Calculated results with some random noise added

beta-Ga2O3 in C2/m, Hf on Ga's site next to N on O's site / approximate HSE06 hybrid DFT / binding energy (positive if they attract) (Fermi level at mid-gap) 0 eV
sapphire (Al$_{2}$O$_{3}$), H$_\text{i}$–V$_\text{Al}$ pair / approximate HSE06 hybrid DFT (remark: the host may rearrange around v_Al–H_i(-4); v_Al–H_i(-4) may not be converged) / transition level above valence band (-2/-4) 7 eV